Formula & Symmetry & Method & ε″ (interband, 1.25 eV) \\
\hline
La2PdGa16 & R3m, #160 & ML-r²SCAN & 61 \\
KMg9Ni2 & I41/amd & ML-r²SCAN & 30 \\
TiVNiC & P-6m2, #187 & ML-r²SCAN & 35 \\
VSbPN2 & Fmm2 & ML-r²SCAN & 9 \\
YPtAl2 & P4/mmm & ML-r²SCAN & 22 \\
Hf6ZnSb & Pm-3, #200 & ML-r²SCAN & 39 \\
Ti6Al2N & I4/mmm, #139 & ML-r²SCAN & 27 \\
La3Ni3Au8 & Immm & ML-r²SCAN & 31 \\
YPd5Al2 & I4/mmm, #139 & ML-r²SCAN & 22 \\
HfTiAl & I4mm & ML-r²SCAN & 30 \\
Ba2SrAg3O6 & P4/mmm, #123 & ML-r²SCAN & 1.6 \\
CuTi2S4 & Fd-3m, #227 & ML-r²SCAN & 8 \\
Y2ZnSn & P21/m, #11 & ML-r²SCAN & 18 \\
CaZrZn17 & R3m & ML-r²SCAN & 36 \\
MgCuAu4Ga2 & R-3m, #166 & ML-r²SCAN & 15 \\
Y2Ir4MgAu3 & P-4m2, #115 & ML-r²SCAN & 33 \\